Estimates, from a fitted model

Columns: ML-estimated bandgap [eV]; ML-estimated formation enthalpy [eV per atom]; ML-estimated volume per atom V₀ [Å³]; ML-estimated bulk modulus B [GPa]; ML-estimated θ_D [K]
CaSe0.5O0.5, 4.15, -2.74, 19.91, 69, 352
NaErS1.2Se0.8O8, 5.64, -2.10, 12.72, 70, 372
AgVRb2O4, 2.85, -1.94, 18.86, 36.4, 213
Os0.36Ru0.64AsS, 1.13, -0.54, 16.12, 154, 450
CsPtF3, 2.59, -1.95, 18.65, 39.0, 171
Ge0.2Te0.47Pb0.53Se0.8, 0.61, -0.34, 29.2, 29.7, 145
Ta3Cl8, 1.24, -1.44, 22.9, 26.3, 190
ZnSr2O3, 4.15, -2.65, 14.95, 99, 405
Rb3Pb0.94Sn0.06Cl5, 4.03, -1.87, 33.9, 13.4, 143
TiRb2K2Se4, 2.37, -1.40, 35.3, 15.0, 145
W0.95Mo0.05O3, 2.75, -2.17, 13.85, 107, 393
Li1.2N1.8Mo3P3O17, 2.92, -2.00, 13.28, 40.7, 379
CdSn0.66Ge0.34S4Cu2, 1.55, -0.51, 20.8, 70, 278
As4Sn9S15, 1.32, -0.43, 24.0, 24.5, 212
Sn0.3In0.7Bi2Te4, 0.28, -0.27, 32.8, 35.5, 150
InTl4Te3 (space group I4/mcm), 0.46, -0.32, 31.7, 23.8, 116
Tl2Se0.3Te2.7, 0.51, -0.18, 33.4, 23.9, 120
CdMg3NaAs2P, 1.42, -0.67, 22.7, 46.8, 313
CsPbCl2.6Br0.4, 2.84, -1.63, 35.1, 19.3, 144
Ag2BeGeSe4, 2.00, -0.40, 22.6, 57, 217
KLaCdSe3, 2.61, -1.56, 30.3, 26.8, 180
W0.92P0.08Se2 (space group P63/mmc), 1.59, -0.60, 20.4, 48.9, 225
Ga5AuTe8, 0.98, -0.40, 29.9, 36.2, 195
Gd3Mg0.5Si0.89Ge0.11S7, 2.81, -1.88, 21.3, 71, 294
Ba0.06Sr2.94N0.92O0.06Sb, 1.17, -1.14, 27.9, 51, 285
Ge0.99Si0.01Te, 0.65, -0.23, 27.2, 36.4, 212
potassium trivanadate, 2.14, -2.41, 13.60, 53, 380
CdSnEuO4, 2.65, -2.27, 14.00, 133, 356
Bi2Ba2Te3S2, 0.71, -1.10, 33.6, 34.8, 179
Cd0.99Ga0.01As0.01Te0.99, 1.44, -0.49, 33.2, 40.7, 161
K2VAgTe4, 0.85, -0.62, 33.8, 16.0, 128
AgCuHgSiSe4, 1.24, -0.33, 23.6, 59, 193